Calculated results with some random noise added

## hexagonal GaN, Mn occupying one Ga site immediately neighbouring the Ga monovacancy
approximate HSE06 results
ε(0/-1) above the valence band maximum: 1.53 eV

## rutile TiO2 (P42/mnm), one H atom in an interstitial position next to Mg substituting for Ti
approximate HSE06 results
remark: sensitive to the host's soft mode; the host may rearrange around Mg_Ti–H_i(+2); the host may rearrange around Mg_Ti–H_i(+1)
thermodynamic charge transition level (+2/+1) from the valence band: 0.49 eV

## hafnon (HfSiO4), Si_Hf-Si_Hf complex
approximate HSE06 results
ε(+2/+1) − E_V: 0.92 eV

## 2H-AlN, nearest-neighbor pair of Mg substituting for Al and Ge replacing an Al atom
approximate HSE06 results
E(+1/0) − E_VBM: 0.08 eV

## 3C-SiC (F-43m), complex of an O atom occupying a C site and a H atom at an interstitial site
approximate HSE06 results
thermodynamic charge transition level (+3/+1) from the valence band: 0.5 eV

## monoclinic HfO2 (P21/c), N occupying one O site directly beside Lu substituting for Hf
approximate HSE06 results
remark: the host may rearrange around Lu_Hf–N_O(+3); the host may rearrange around Lu_Hf–N_O(+2)
transition level above valence band (+3/+2): 1.74 eV

## hexagonal La2O3, F_O substitutional defect with a single La vacancy as its nearest neighbour
approximate HSE06 results
remark: F_O–v_La can rearrange into a lower defect
-2/-3 level relative to the VBM: 5.12 eV

## monoclinic Ga2O3, Li on the Ga site beside Ca in place of one Ga atom
approximate HSE06 results
-2/-3 charge-state transition energy above the VBM: 2.82 eV

## alpha-quartz SiO2 (P3221), 1NN complex of Al on the Si sublattice with the Na_i defect
approximate HSE06 results
transition level above valence band (+1/0): 0.26 eV

## C (Fd-3m), Si_C-C_i pair
approximate HSE06 results
E(0/-2) − E_VBM: 3.5 eV

## Si2N2O (Cmc21), nearest-neighbor pair of oxygen substituting for nitrogen and a fluorine atom occupying an oxygen site
approximate HSE06 results
+2/0 level, VBM-referenced: 2.85 eV

## zinc-blende GaAs (F-43m), silicon on the gallium site paired with substitutional tellurium on the arsenic sublattice
approximate HSE06 results
+2/0 charge-state transition energy above the VBM: 1.01 eV

## rhombohedral LaAlO3, first-neighbour pair formed by N occupying one O site and the N_O substitutional defect
approximate HSE06 results
+1/0 level relative to the VBM: 2.46 eV

## monoclinic ZrO2, nearest-neighbour pair of a single Ge atom replacing Zr and N at a site normally held by O
approximate HSE06 results
+1/-1 level relative to the VBM: 2.46 eV